Machine-learning estimates, not calculations

Formula & Space group & Case & Method & Remark & Result \\
\hline
Hf0.5Zr0.5O2 in hafnia's polar orthorhombic form, with Hf and Zr in alternate (001) planes & - & Al atom occupying a Hf site paired with a missing Hf atom & surrogate HSE06 & shallow levels aren't counted & ε(0/-1) − E_V 1.22 eV \\
MgO & Fm-3m & C_O-Cl_i complex & ML-HSE06 & shallow levels aren't counted & ε(0/-1) − E_V 3.88 eV \\
β-Ga2O3 & - & single P atom replacing O and Cu substituting for Ga on neighbouring sites & ML-predicted HSE06 & shallow levels aren't counted & -1/-2 level, VBM-referenced 3.35 eV \\
θ-Al2O3 & - & 1NN complex of Be occupying one Al site with the N interstitial & estimated HSE06 & shallow levels aren't counted & thermodynamic charge transition level (0/-1) from the valence band 3.35 eV \\
zinc-blende GaAs & - & iodine replacing an arsenic atom paired with tin at a gallium site & ML-predicted HSE06 & shallow levels aren't counted & transition level above valence band (0/-1) 1.32 eV \\
wurtzite GaN & - & tantalum on the gallium site beside a Mo_Ga substitution & ML-estimated HSE06 & shallow levels aren't counted & location of ε(+1/0) above the valence band edge 2.96 eV \\
bixbyite In2O3 & Ia-3 & substitutional Si on the In sublattice beside Mn in place of one In atom & estimated HSE06 & shallow levels aren't counted & ε(+3/+2) above the valence band maximum 0.44 eV \\
diamond cubic Si & Fd-3m & extra Mn atom between lattice sites next to a single Te atom replacing Si & surrogate HSE06 & shallow levels aren't counted & ε(+1/0) referenced to the valence band edge 1.13 eV \\